Crystal; Symmetry; Theory; Bulk modulus [GPa]
Bi2CdGeO6; R3; ML-DFT-r2SCAN; 93
Ca5AlP4BrO16; C2/c; ML-DFT-r2SCAN; 86